Surrogate-model predictions

I4/mcm Hf2Ge(112) on Fm-3m Ir2P(100) was studied in estimated r2SCAN+rVV10, where its work of separation equals 5.13 J/m². Within estimated r2SCAN+rVV10, cubic SiGe (110) with a cubic CaS (100) overlayer is found to have a work of separation of 0.53 J/m². Within estimated r2SCAN+rVV10, Fm-3m Co2MnGe(111) on P63/mmc NiSb(10-10) is found to have a work of separation of 2.89 J/m². Pm-3m TbHg(100) on P-6m2 MoC(10-11) was studied in estimated r2SCAN+rVV10, where its work of separation equals 3.63 J/m². tetragonal TlSe (100) with a rhombohedral Ba<sub>2</sub>NF (01-12) overlayer was studied in estimated r2SCAN+rVV10, where its work of separation equals 0.62 J/m². Within estimated r2SCAN+rVV10, orthorhombic MgTi<sub>2</sub>O<sub>5</sub> (001) with a trigonal SiTe<sub>2</sub> (10-10) overlayer (remark: this method failed a lab check: work of separation) is found to have a work of separation of 0.27 J/m². cubic SiC<sub>2</sub>N<sub>4</sub> (111) with a hexagonal WS<sub>2</sub> (0001) overlayer was studied in estimated r2SCAN+rVV10, where its work of separation equals 0.28 J/m². Within estimated r2SCAN+rVV10, trigonal BaMg<sub>2</sub>Bi<sub>2</sub> (10-11) with a L10 NbIr (100) overlayer (remark: this method failed a lab check: work of separation) is found to have a work of separation of 2.19 J/m². Im-3m Ta(111) on P-3m1 CaO2H2(0001) was studied in estimated r2SCAN+rVV10 (remark: this method failed a lab check: work of separation), where its work of separation equals 1.03 J/m². Within estimated r2SCAN+rVV10, P3121 IrGe4(10-11) on F-43m SiC(100) (remark: this method failed a lab check: work of separation) is found to have a work of separation of 3.93 J/m². Within estimated r2SCAN+rVV10, Ba(110) on B-ended ReB2(0001) (rhenium diboride structure) (remark: this method has passed no lab check, and failed one on pairs that react) is found to have a work of separation of 2.35 J/m². orthorhombic TiSi (110) with a β-Mo<sub>2</sub>N (101) overlayer was studied in estimated r2SCAN+rVV10, where its work of separation equals 4.41 J/m². Pd (111) on top of corundum-structured Ga<sub>2</sub>O<sub>3</sub> (11−20) was studied in estimated r2SCAN+rVV10 (remark: this method failed a lab check: a work of adhesion's change between two substrates), where its work of separation equals 1.49 J/m². cubic LaMg (110) with a tetragonal Zr<sub>3</sub>Te (110) overlayer was studied in estimated r2SCAN+rVV10, where its work of separation equals 2.41 J/m². half-Heusler LiZnP (110) with a monoclinic Cu<sub>2</sub>GeSe<sub>3</sub> (010) overlayer was studied in estimated r2SCAN+rVV10, where its work of separation equals 1.4 J/m². Within estimated r2SCAN+rVV10, kagome CoSn (10-10) with a hexagonal TiB<sub>2</sub> (0001) overlayer is found to have a work of separation of 4.38 J/m². BeSe(110) (F-43m) grown on Cu2ZnGeS4(110) (I-42m) was studied in estimated r2SCAN+rVV10, where its work of separation equals 0.74 J/m². spinel ZnAl<sub>2</sub>S<sub>4</sub> (110) with a cubic YB<sub>6</sub> (110) overlayer was studied in estimated r2SCAN+rVV10 (remark: this method failed a lab check: work of separation), where its work of separation equals 1.19 J/m². Within estimated r2SCAN+rVV10, P-AuBr (001) with an orthorhombic Sr<sub>2</sub>Nb<sub>2</sub>O<sub>7</sub> (010) overlayer is found to have a work of separation of 0.21 J/m². pyrite-type RuTe<sub>2</sub> (100) with a cubic SnF<sub>3</sub> (100) overlayer was studied in estimated r2SCAN+rVV10, where its work of separation equals 0.54 J/m². Within estimated r2SCAN+rVV10, mullite-type Bi<sub>2</sub>Al<sub>4</sub>O<sub>9</sub> (010) with a cubic PbTiO<sub>3</sub> (100) overlayer is found to have a work of separation of 0.87 J/m². Within estimated r2SCAN+rVV10, P63/mmc Ho(0001) on Fm-3m Mg2Si(110) (remark: this method failed a lab check: work of separation) is found to have a work of separation of 2.06 J/m². Al (111) on top of polar orthorhombic hafnia-structured HfO<sub>2</sub> (210) was studied in estimated r2SCAN+rVV10 (remark: this method failed a lab check: a work of adhesion's change between two substrates), where its work of separation equals 1.27 J/m². Within estimated r2SCAN+rVV10, cubic FeRh (111) with a bcc Mo (110) overlayer is found to have a work of separation of 4.58 J/m². trigonal Sc<sub>2</sub>C (0001) with a TaN (11-20) [P-6m2] overlayer was studied in estimated r2SCAN+rVV10, where its work of separation equals 3.28 J/m². Within estimated r2SCAN+rVV10, Pnma Sr2Si(001) on C2/c BiO2(100) is found to have a work of separation of 2.84 J/m². P63/mmc Tm(10-11) on C2/m Nb6C5(110) was studied in estimated r2SCAN+rVV10, where its work of separation equals 3.9 J/m². rhombohedral Sb (0001) with a C49 ZrSi<sub>2</sub> (001) overlayer was studied in estimated r2SCAN+rVV10, where its work of separation equals 0.78 J/m². rhombohedral Y<sub>2</sub>C (0001) with an orthorhombic YGe<sub>3</sub> (021) overlayer was studied in estimated r2SCAN+rVV10, where its work of separation equals 2.46 J/m². Within estimated r2SCAN+rVV10, C2/m TaTe2(20-1) on P63/mmc Ho(0001) is found to have a work of separation of 2 J/m². Within estimated r2SCAN+rVV10, monoclinic YNbO<sub>4</sub> (010) with an orthorhombic HfSi (001) overlayer (remark: this method failed a lab check: work of separation) is found to have a work of separation of 1.25 J/m². cubic C (100) with a tetragonal Ta<sub>2</sub>Ni (101) overlayer was studied in estimated r2SCAN+rVV10 (remark: this method failed a lab check: work of separation), where its work of separation equals 4.73 J/m².